Estimates from a network trained on simulations

At the ML-r2SCAN meta-GGA level, Mg4ReSb (Cmmm) shows a bare conduction-electron plasma energy Ep of 3.18 eV.

According to ML-r2SCAN shifted to the HSE06 gap, IrCuSnH6 (C2) has a RI (long-wavelength limit) of 2.62.